crystal; theory; density [g/cm³]
amorphous Te0.73Ga0.19Sb0.08; an ML model of a learned potential; 5.57
amorphous Te0.45As0.38Ge0.17; an ML model of a learned potential; 5.12
amorphous tellurium lanthanum oxynitride (Te0.88La0.12O1.031N0.606); an ML model of a learned potential; 4.87
amorphous silicon tantalum oxynitride (Si0.77Ta0.23O1.147N0.645); an ML model of a learned potential; 3.93